Estimates, from a fitted model

ML-estimated band gap [electron-volts]:
Li2In1.9Ga0.1GeSe6: 2.33
DySeF: 2.75
GaP0.29Sb0.71: 0.98
Ag0.6Li1.4SO4: 5.32
Ba1.3Cd0.7ZnSe3: 2.42
FeAg2SiSe4: 1.71
InKSe4: 1.97
BaMg0.1Mn3.9Cu3O12: 0.98